Surrogate-model predictions

At the ML-predicted HSE06 level, one Sn atom in place of a host In atom with a single N interstitial as its nearest neighbour in bixbyite In2O3 (remark: shallow levels aren't counted) shows a ε(+1/0) referenced to the valence band edge of 1.76 eV.

At the estimated HSE06 level, the 1NN complex of Nb at a site normally held by Al with one Cl atom in place of a host O atom in alpha-Al2O3 (R-3c) (remark: shallow levels aren't counted) shows a transition level above valence band (+3/+2) of 3.27 eV.